# Properties predicted by machine learning for possibly hypothetical materials (not calculations)

[ML-r²SCAN with HSE06 band edges] Zn4As2O9 in P21, monoclinic, O self-interstitial (remark: further charges may be stable): transition level ε(0/−1) measured from the VBM = 2.2 eV
[ML-HSE06] TeSe5 in C2, monoclinic, N substituting for Se (remark: further charges may be stable): transition level ε(0/−1) measured from the VBM = 0.5 eV
[ML-r²SCAN with HSE06 band edges] MnSr4Au2O8 in I4/mmm, tetragonal, Li substituting for Sr (remark: further charges may be stable): transition level ε(0/−1) measured from the VBM = 0.4 eV
[ML-HSE06] MgSiO3 in R-3, N on O's site (remark: further charges may be stable): transition level ε(0/−1) measured from the VBM = 3.2 eV
[ML-r²SCAN with HSE06 band edges] AgGaGeS4 in I-4, tetragonal, Sb substituting for Ga (remark: further charges may be stable): transition level ε(0/−1) measured from the VBM = 2.2 eV
[ML-r²SCAN with HSE06 band edges] Sr2Ti3O8 in C2/m, monoclinic, Au substituting for Ti (remark: further charges may be stable): transition level ε(0/−1) measured from the VBM = 2.0 eV
[ML-HSE06] CaGa2S4 in Cccm, orthorhombic, antisite Ga on the S sublattice (remark: further charges may be stable): transition level ε(0/−1) measured from the VBM = 2.6 eV
[ML-r²SCAN with HSE06 band edges] LuNbO4 in P2/c, monoclinic, W substituting for Nb (remark: further charges may be stable): transition level ε(0/−1) measured from the VBM = 4.5 eV
[ML-DD-RSH-CAM] Ca2SiO4 in I4/mmm, tetragonal, Li substituting for Ca (remark: further charges may be stable): transition level ε(0/−1) measured from the VBM = 1.7 eV
[ML-DD-RSH-CAM] AgMg2AlS4 in I-42m, tetragonal, N substituting for S (remark: further charges may be stable): transition level ε(0/−1) measured from the VBM = 1.7 eV
[ML-HSE06] Mg8Al5N10Br in Imma, orthorhombic, Br vacancy (remark: further charges may be stable): transition level ε(0/−1) measured from the VBM = 3.3 eV
[ML-HSE06] Hf2SeN2 in I4/mmm, tetragonal, antisite N on the Se sublattice (remark: further charges may be stable): transition level ε(0/−1) measured from the VBM = 0.3 eV
[ML-r²SCAN with HSE06 band edges] Y2(CN2)3 in C2/m, monoclinic, Ca substituting for Y (remark: further charges may be stable): transition level ε(0/−1) measured from the VBM = 0.8 eV
[ML-HSE06] CdIn4As4S in R3m, N on S's site (remark: further charges may be stable): transition level ε(0/−1) measured from the VBM = 0.0 eV
[ML-HSE06] PtSi3As2 in P1, triclinic, O substituting for As (remark: further charges may be stable): transition level ε(0/−1) measured from the VBM = 0.6 eV
[ML-r²SCAN with HSE06 band edges] Ca3AlN3 in Pnma, orthorhombic, N self-interstitial (remark: further charges may be stable): transition level ε(0/−1) measured from the VBM = 1.7 eV